formula  space group  case  theory  remark  transition level ε(-/0) measured from the VBM [eV]
CaMg2As2  P-3m1  Li on Mg's site  ML-r2SCAN+rVV10 with HSE06 band edges  further charges may be stable  0.03
BaTaF7  Pa-3  Mo on Ta's site  ML-hybrid DFT (HSE06)  further charges may be stable  5.28
CeMnS2  P2_1/c  manganese on the cerium site  ML-r2SCAN with HSE06 band edges  further charges may be stable  1.12
barium zinc arsenide BaZn2As2  Pnma  K dopant on a Ba site (K(Ba))  ML-DD-RSH-CAM  further charges may be stable  0.02
indium tin oxide In4Sn3O12  P1  In antisite on the Sn site (In(Sn))  ML-r2SCAN with HSE06 band edges  further charges may be stable  1.02
NbPr(GeO4)2  P-1  Nb vacancy defect (Vac(Nb))  ML-r2SCAN with HSE06 band edges  further charges may be stable; 4f levels left out  1.85
LiCuHgSiS4  I-4  Al dopant on a Si site (Al(Si))  ML-DD-RSH-CAM  further charges may be stable  1.00
garnet-type Ca3In2Ge3O12  -  Li dopant on a Ca site (Li(Ca))  ML-r2SCAN with HSE06 band edges  further charges may be stable  1.50
zinc silicon phosphide  I-42d  P vacancy defect (Vac(P))  ML-DD-RSH-CAM  further charges may be stable  1.23
Cd3Se2S  Cc  N on S's site  ML-r2SCAN+rVV10 with HSE06 band edges  further charges may be stable  0.28
Cu2MgGeSe2S2  C2  Cu vacancy defect (Vac(Cu))  ML-r2SCAN with HSE06 band edges  further charges may be stable  0.07
BaLaSi3AgAs6  P21  C on As's site  ML-r2SCAN+rVV10 with HSE06 band edges  further charges may be stable  0.04
copper magnesium gallium selenide CuMg2GaSe4  I-42m  Cu antisite on the Mg site (Cu(Mg))  ML-DD-RSH-CAM  further charges may be stable  1.78
barylite-1O (BaBe2Si2O7)  -  substitutional Ag impurity at the Be site  ML-r2SCAN with HSE06 band edges  further charges may be stable  2.82
beta-barium orthotitanate  -  N dopant on an O site (N(O))  ML-r2SCAN with HSE06 band edges  further charges may be stable  2.54
Zn8Se7O  F-43m  O antisite on the Zn site (O(Zn))  ML-r2SCAN with HSE06 band edges  further charges may be stable  1.27